Machine-learning estimates for real and hypothetical materials (not calculations):

ML-r²SCAN gives RuCoInAl [Pmmm] a plasma frequency of 4.02 eV.

ML-r2SCAN with HSE06 band edges predicts that a missing O atom in K2Li4O6U [P-3m1, #164] (at the defect's most favorable μ limit) (remark: further charges may be stable) has a formation energy with Fermi level in mid gap of 0.85 eV.

ML-r2SCAN with HSE06 band edges predicts that a S-on-P substitution in AsBe2Ge2P3 [C2, #5] (at the defect's most favorable μ limit) (remark: further charges may be stable) has a formation energy with Fermi level in mid gap of 1.39 eV.

ML-r²SCAN predicts that Mg2Nb3O18Sb3Sr [P-31c, #163] has a mean electron effective mass of 1.29 electron masses.

ML-r²SCAN gives B2BaCaO5 [P2_1/c, #14] a formation energy of -3.04 eV per atom.

ML-r²SCAN gives AsCsO6W [Ima2, #46] (remark: without LO-TO splitting) a highest zone-center phonon frequency of 938 cm⁻¹.

ML-r2SCAN+rVV10 predicts that Ga(010)/1L ZrSe2 has a unrelaxed work of separation of 0.77 J/m².

ML-r2SCAN with HSE06 band edges gives Se on Te's site in Be5Sb2Te4 [I41/amd] (in the growth that favours it most) (remark: further charges may be stable) a formation energy with Fermi level in mid gap of 0.20 eV.

ML-r²SCAN predicts that Bi on Al's site in AlN [P63mc] (remark: further charges may be stable) has a transition level above valence band (+1/0) of 2.02 eV.

ML-r²SCAN gives a (100)-oriented surface of AsCu3Li2O11W2 [P-42m, #111] an ionization potential of 5.10 eV.

an ML model of a learned potential predicts that amorphous Si16S62Te22 has a density of 2.85 g/cm³.

ML-HSE06 gives a (012)-oriented surface of C4FeK2O4 [Fddd, #70] (from the bulk band edges) an ionization potential of 5.94 eV.

ML-r²SCAN predicts that the dilute limit of Rh doping in β-titanium has a heat of solution from its element of -1.66 eV.

ML-r²SCAN gives the interface between RhSi and CdTe(001) an interface energy of 1.28 J/m².

ML-r2SCAN+rVV10 with HSE06 band edges predicts that a missing Ba atom in Ba3BrInSe4 [I4/mcm, #140] (remark: further charges may be stable) has a transition level above valence band (0/-1) of 0.78 eV.

ML-r2SCAN+rVV10 gives Pnma GeS(100)/R-3m CdCN2(01-12), fit 2 (remark: this method failed a lab check) a work of separation of 0.40 J/m².

ML-r2SCAN+U gives Co2NbMoO6 [C2/m] (remark: without LO-TO splitting) a highest zone-center phonon frequency of 754 cm⁻¹.

ML-HSE06 gives a (001)-oriented surface of Li2MgO4Ti [C2/m, #12] (from the bulk band edges) an ionization potential of 5.02 eV.

ML-r2SCAN+rVV10 with HSE06 band edges gives a Se-on-P substitution in AlIn7P8 [F-43m, #216] (at the defect's most favorable μ limit) (remark: further charges may be stable) a formation energy with Fermi level in mid gap of -0.03 eV.

ML-r2SCAN with HSE06 band edges predicts that Ga on diamond(110) (remark: this method failed a lab check) has an electron barrier of 4.32 eV.

ML-r²SCAN gives Ti6GaSi3Pt4Au18 [R3] a plasma frequency of 2.22 eV.

ML-r²SCAN gives Sc2NiS [R-3m] a predicted band gap of 0.00 eV.

ML-r²SCAN predicts that non-crystalline Al36Sb16Te22Se26 (remark: a learned potential made the glass) has a static dielectric constant of 14.6.